Approximate values: calculated results with some random noise added.

For the migration barrier (along [0 0 1]) for Na_i migration in α-quartz SiO2 (q = +1), the approximate HSE value is 0.8 eV.
Approximate HSE06 + spin-orbit coupling puts the electron barrier from the first layer into the second for the InP–In0.375Al0.1875Ga0.4375As heterointerface on InP(001) at -0.08 eV.
Evaluating the migration barrier (within the (0 0 1) plane) for Mn_i migration in ordered zinc-blende InGaAs2 (q = +2, unpaired electrons: 5) with approximate r²SCAN gives 0.89 eV.
Method: approximate r²SCAN+rVV10 with HSE06 band edges; property: hole barrier from the lower sheet into the upper; structure: PbO on BN (remark: this method failed a lab check: barrier for holes); value: about -1.7 eV.
When a complex of copper replacing zinc and gallium replacing zinc in wurtzite ZnO is treated with approximate r²SCAN, the transition level above valence band (+1/0) is about 0.81 eV.
Within the approximate HSE06 + spin-orbit coupling approximation, the electron barrier from the first layer into the second for the GaN–Ga0.375Al0.625N heterointerface on GaN(0001) takes the value about 0.4 eV.
The approximate r²SCAN+rVV10 value of the work of separation for ScGe (010) deposited on perovskite CaSnO3 (001) (remark: this method failed a lab check: work of separation) is about 2.55 J/m².
With the approximate HSE functional, the binding energy (positive if they attract) (between neutral defects) for a complex of fluorine replacing oxygen and silicon replacing zirconium in monoclinic ZrO2 (P21/c, no. 14) works out to 0.3 eV.
Our approximate r²SCAN+rVV10 with HSE06 band edges estimate of the hole barrier from the lower sheet into the upper for the 2D heterostructure GaGeTe/PtSeS (remark: this method failed a lab check: barrier for holes) is about -1.10 eV.
Property: migration barrier (in all three dimensions); system: vacancy-assisted diffusion of substitutional gallium on boron sites in zinc-blende BN (q = -3); approximate r²SCAN value: about 2.8 eV.
[approximate PBE0] The binding energy (positive if they attract) (Lu_Hf(-1) + Lu_Hf(-1) → Lu_Hf–Lu_Hf(-2)) for a complex of lutetium replacing hafnium and lutetium replacing hafnium in monoclinic HfO2 (P21/c, no. 14) is -0.26 eV.
Applied to the Ga0.5Al0.5N–Al0.9375In0.0625N heterointerface on AlN(10−10), approximate HSE06 + spin-orbit coupling gives the electron barrier from the first layer into the second as 0.45 eV.
For Ti2AlC on c-BN(001) (remark: this method failed its lab check), the electron barrier at the approximate r²SCAN with HSE06 band edges level of theory is about 2.07 eV.
For a system consisting of the 2D heterostructure ZrNI/MoSi2N4 (remark: this method failed a lab check: barrier for holes), the approximate r²SCAN+rVV10 with HSE06 band edges hole barrier from the lower sheet into the upper is about -0.3 eV.
Our approximate r²SCAN+rVV10 estimate of the unrelaxed work of separation for a Mo (100) contact to 1L-SnSe (remark: the sheet didn't stay whole) is about 3.2 J/m².
